Task: estimate the ML-r²SCAN+rVV10 result for melt-quenched amorphous Te-Se-In (29 at.% Se and 23 at.% In, balance Te) (remark: a learned potential made the glass).
Answer: formation energy per atom -0.2 eV/atom